These calculated values have been blurred a little, so none is exact

| Compound | System | Method | Position of the +1/0 level above the VBM [eV] |
|---|---|---|---|
| silicon | B substituting for Si with Mn at an interstitial site as its nearest neighbour | approximate HSE06 | 1.18 |